Formula, Theory, Remark, Change in threshold voltage [V]
"SiO2/HfO2 (amorphous, oxide dipole layer with Ac/In = 75/25)", ML-r2SCAN meta-GGA, a learned potential made the glass; this method failed a lab check; the HfO2 is largely crystalline, -0.55
"SiO2/HfO2 (amorphous, oxide dipole layer with Ti/Zr = 50/50)", ML-r2SCAN meta-GGA, a learned potential made the glass; this method failed a lab check; the HfO2 is largely crystalline, -0.06
"SiO2/HfO2 (amorphous, oxide dipole layer with Ge/Dy = 75/25)", ML-r2SCAN meta-GGA, a learned potential made the glass; this method failed a lab check; the HfO2 is largely crystalline, -0.13
"SiO2/HfO2 (amorphous, oxide dipole layer with Sn/Nd = 75/25)", ML-r2SCAN meta-GGA, a learned potential made the glass; this method failed a lab check; the HfO2 is largely crystalline, -0.17
amorphous SiO2/HfO2 with an oxide layer of 75% Zr and 25% P, ML-r2SCAN meta-GGA, a learned potential made the glass; this method failed a lab check; the HfO2 is largely crystalline, -0.18
"amorphous SiO2/HfO2 with an oxide layer of 50% Pa and 50% La, at 3.6×10¹⁴ cations/cm²", ML-r2SCAN meta-GGA, a learned potential made the glass; this method failed a lab check; the HfO2 is largely crystalline, -0.35
amorphous SiO2/HfO2 with a dipole layer of Nd oxide (3.6×10¹⁴ cations/cm²), ML-r2SCAN meta-GGA, a learned potential made the glass; this method failed a lab check; the HfO2 is largely crystalline, -0.57
"SiO2/HfO2 (amorphous, oxide dipole layer with Ta/Sn = 50/50)", ML-r2SCAN meta-GGA, a learned potential made the glass; this method failed a lab check; the HfO2 is largely crystalline, -0.16
amorphous SiO2/HfO2 with an oxide layer of 75% Sr and 25% U, ML-r2SCAN meta-GGA, a learned potential made the glass; this method failed a lab check; the HfO2 is largely crystalline, -0.75
amorphous SiO2/HfO2 with an oxide layer of 50% Al and 50% Gd, ML-r2SCAN meta-GGA, a learned potential made the glass; this method failed a lab check; the HfO2 is largely crystalline, -0.21
"SiO2/HfO2 (amorphous, oxide dipole layer with Po/Ba = 75/25)", ML-r2SCAN meta-GGA, a learned potential made the glass; this method failed a lab check; the HfO2 is largely crystalline, -1.05
amorphous SiO2/HfO2 with an oxide layer of 75% Na and 25% B, ML-r2SCAN meta-GGA, a learned potential made the glass; this method failed a lab check; the HfO2 is largely crystalline, -1.37
"SiO2/HfO2 (amorphous, oxide dipole layer with W/Ho = 75/25)", ML-r2SCAN meta-GGA, a learned potential made the glass; this method failed a lab check; the HfO2 is largely crystalline, -0.18
amorphous SiO2/HfO2 with an oxide layer of 50% Y and 50% Ti, ML-r2SCAN meta-GGA, a learned potential made the glass; this method failed a lab check; the HfO2 is largely crystalline, -0.19
"SiO2/HfO2 (amorphous, oxide dipole layer with C/Al = 75/25)", ML-r2SCAN meta-GGA, a learned potential made the glass; this method failed a lab check; the HfO2 is largely crystalline, -0.36
amorphous SiO2/HfO2 with an oxide layer of 50% Ra and 50% W, ML-r2SCAN meta-GGA, a learned potential made the glass; this method failed a lab check; the HfO2 is largely crystalline, -0.81